Rough figures, taken from calculations and perturbed at random

Formula & Space group & System & Method & Remark & Result \\
\hline
HfO2 & Pca21 & Si on Hf's site next to Sr on Hf's site & approximate HSE06 & some electrons of Si_Hf–Sr_Hf(-4) may be the host's own & thermodynamic charge transition level (-2/-4) from the valence band 5.01 eV \\
wurtzite AlN & - & Mg replacing an Al atom next to a Zn atom occupying an Al site & approximate HSE06 & - & thermodynamic charge transition level (-1/-2) from the valence band 1.87 eV \\
wurtzite GaN & P63mc & complex of Ca in place of one Ga atom and substitutional F on the N sublattice & approximate HSE06 & - & location of ε(+1/-1) above the valence band edge 3.09 eV \\
zinc-blende GaAs & - & Ga substituting for As adjacent to interstitial H & approximate HSE06 & - & ε(0/-1) − E_V 0.7 eV \\
zinc-blende AlAs & F-43m & H_i defect next to Te substituting for As & approximate HSE06 & Te_As–H_i(+2) is lower with its parts further apart & +2/0 level, VBM-referenced 0.1 eV \\
quartz-type GeO2 & - & nearest-neighbor pair of the Ge vacancy and Hf in place of one Ge atom & approximate HSE06 & the host may rearrange around Hf_Ge–v_Ge(+1) & transition level above valence band (+1/0) 0.28 eV \\
m-ZrO2 & - & nearest-neighbour configuration of Mg substituting for Zr and C substituting for O & approximate HSE06 & the host may rearrange around C_O–Mg_Zr(+6); C_O–Mg_Zr(+6) may not be converged & +6/+4 level relative to the VBM 0.67 eV \\
α-Al2O3 & - & missing O atom beside a La_Al substitution & approximate HSE06 & - & location of ε(+2/+1) above the valence band edge 4.44 eV \\